{"compound": "Ca3Mg4O7", "space_group": "Cm, No. 8", "method": "ML-DFT-r2SCAN", "conduction-band effective mass [m_0]": 0.5}
{"compound": "Fm-3m LaMg3(110) on Fd-3m Si(100)", "method": "ML-r2SCAN+rVV10", "remark": "this method failed a lab check", "interface separation energy [J/m²]": 2.2}
{"compound": "La4Pd12P", "space_group": "I4mm, No. 107", "method": "ML-DFT-r2SCAN", "plasma frequency [eV]": 2.8}
{"compound": "BaAgAu2Ga", "space_group": "I-4m2, No. 119", "method": "ML-DFT-r2SCAN", "bulk modulus [GPa]": 66}
{"compound": "Cu2CoScO5", "space_group": "P-1, No. 2", "method": "ML-r2SCAN+U+rVV10", "shear modulus G [GPa]": 62}
{"compound": "La impurity in Mo at T = 600 K", "method": "ML-DFT-r2SCAN", "ΔG_seg at grain boundaries [eV]": -2.2}
{"compound": "Ca36SnN12Te17", "space_group": "C2, No. 5", "system": "(001) facet", "method": "ML-DFT-r2SCAN", "ionisation energy [eV]": 3.2}
{"compound": "Ca6Sb2AsP", "space_group": "P21/c, No. 14", "system": "Sb-site O", "method": "ML-r2SCAN+rVV10 with HSE06 band edges", "remark": "further charges may be stable", "ε(-1/0) − E_v [eV]": 1.6}
{"compound": "amorphous Si0.57Ta0.43O1.298N0.611", "method": "ML-DFT-HSE06", "remark": "a learned potential made the glass", "predicted gap with tail states [eV]": 3.3}
{"compound": "Rb3DyNiSn3Bi4", "space_group": "Pnma, No. 62", "system": "Bi-site Al, growth conditions giving the lowest defect formation energy", "method": "ML-r2SCAN with HSE06 band edges", "remark": "further charges may be stable", "energy of defect formation with the Fermi level at the gap centre [eV]": 1.6}
{"compound": "Zr5Al3Co3P2H8", "space_group": "P63/mmc, No. 194", "method": "ML-DFT-r2SCAN", "heat of formation [eV atom⁻¹]": -0.6}
{"compound": "Ni3Al2O6", "space_group": "R-3", "method": "ML-PBE0", "high-frequency dielectric constant": 3.8}
{"compound": "amorphous Si0.67W0.33O0.461N1.246", "method": "ML-r2SCAN with HSE06's shift", "remark": "a learned potential made the glass; this method failed a lab check", "predicted optical gap E_opt from Tauc extrapolation [eV]": 3.3}
{"compound": "La6Mg3Al5Cu7O28", "space_group": "P3m1, No. 156", "method": "ML-DFT-r2SCAN", "remark": "without LO-TO splitting", "maximum zone-center phonon frequency (no LO-TO splitting) [cm⁻¹]": 781}
{"compound": "Co73Si19Zr8 glass", "method": "ML-DFT-r2SCAN", "remark": "a learned potential made the glass; the modulus is about 15% above a fully relaxed glass's", "modulus of elasticity [GPa]": 164}
{"compound": "ZrGe contact on In2AsP(110)", "method": "ML-r2SCAN with HSE06 band edges", "remark": "this method failed a lab check", "barrier height Φ_Bn [eV]": -0.1}
{"compound": "FrNaSnO3", "space_group": "C2/c, No. 15", "method": "ML-DFT-r2SCAN", "conduction-band effective mass [m_0]": 0.3}
{"compound": "Ba2CaAl2As4", "space_group": "C2/m", "method": "ML-r2SCAN+rVV10", "bulk modulus [GPa]": 48}
{"compound": "K2Pt(H2O2)(CN)4", "space_group": "C2/c, No. 15", "method": "ML-r2SCANh", "static relative permittivity": 5.5}
{"compound": "Cu2CdSnS4", "space_group": "I-42m, No. 121", "system": "H in an interstitial position", "method": "ML-r2SCAN with HSE06 band edges", "remark": "further charges may be stable", "ε(0/+1) − E_v [eV]": 1.0}
{"compound": "Ni(001)/ZnO(11−20) (wurtzite structure) interface", "method": "ML-r2SCAN+rVV10", "remark": "this method failed a lab check", "work of interfacial separation per unit area [J/m²]": 2.0}
{"compound": "In0.1875Ga0.8125As0.5P0.5/Zn0.1875Cd0.6875Mg0.125S0.8125Se0.1875 on GaAs(110)", "method": "ML-HSE06 with spin–orbit coupling", "remark": "this method failed a lab check", "conduction band step from In0.1875Ga0.8125As0.5P0.5 to Zn0.1875Cd0.6875Mg0.125S0.8125Se0.1875 [eV]": -0.4}
{"compound": "Sc5Pb3 on AlGaN2(0001)", "method": "ML-r2SCAN with HSE06 band edges", "remark": "this method failed a lab check", "barrier height Φ_Bn [eV]": 1.4}
{"compound": "Cs8Ac3La2Ho3O16", "space_group": "P-3, No. 147", "method": "ML-r2SCAN+rVV10", "conduction-band effective mass [m_0]": 0.6}